Estimates, from a fitted model

# ML-estimated energy gap [electron volts]; ML-estimated static dielectric constant; ML-estimated volume per atom [Å³]; ML-estimated coefficient of thermal conductivity [W/(cm K)]
Ga4GeS7: 3.22, 10.7, 22.0, 0.0175
K0.92Rb0.08InSnS4: 2.47, 9.5, 28.2, 0.0117
AlCuP2Se6 (C2, No. 5): 2.13, 10.8, 22.8, 0.0208
BiI0.13Br0.87: 0.29, 26.4, 34.7, 0.0054
Li2Sn2Cd3S8: 2.72, 8.9, 23.8, 0.0204
K3PbBr4.85F0.15: 3.75, 10.0, 34.6, 0.00478
Cu2La2O2SSe (P4mm, No. 99): 2.91, 18.3, 17.52, 0.0203
Ba2.4Sr0.6Bi2O5Br2 (I4/mmm): 3.16, 14.7, 22.7, 0.0098
Cu1.85Zn0.66Cd0.44Sn0.8Si0.2S4.1: 1.59, 10.3, 20.2, 0.0198
Eu2Ni2O11W3: 1.32, 17.0, 12.24, 0.0308
HgS0.75O0.25: 1.80, 15.5, 22.3, 0.0070
Na2In2SiSe6: 2.64, 9.2, 27.9, 0.0094
AlLaTe3: 1.14, 17.2, 32.0, 0.0075
Mn0.3Zn0.7Te: 2.14, 10.4, 29.0, 0.0342
Rb0.15CdAg0.85AsO3: 2.76, 10.9, 15.62, 0.0096
Ag2KPSe4 (I-42m, No. 121): 2.14, 10.3, 25.6, 0.00472
AsCoS4: 1.60, 10.8, 19.33, 0.0437
Rb2SnHgSe4: 2.07, 9.9, 30.5, 0.0054
DyTa5O14 (Pmmn): 4.37, 38.0, 12.29, 0.0227
YbSe0.7S0.3: 1.29, 12.6, 24.8, 0.0241
Ag6Bi2Rh2S9: 0.91, 26.5, 20.2, 0.00432
Si4Sb4Ru: 0.91, 23.8, 22.2, 0.0458
W0.16H1.84: 7.09, 4.84, 9.01, 0.0397
NaS5Y3: 2.82, 14.2, 23.0, 0.0204
I5Pb2Rb: 2.47, 19.2, 40.7, 0.00334
Cl2Te: 2.32, 8.9, 29.7, 0.0122
AgAsS4Zn: 2.11, 10.3, 21.6, 0.0092
AgCs2I6Sc: 2.67, 8.6, 41.0, 0.00365
Bi4NaNb3O12: 3.05, 79, 13.75, 0.0110
Pb2Sn0.9Hg0.1I5.89: 2.12, 25.0, 41.0, 0.00404
Y2PtS8Pd3: 1.06, 15.2, 19.24, 0.0240
Pb0.95V0.05Cl2: 3.33, 25.7, 26.8, 0.0059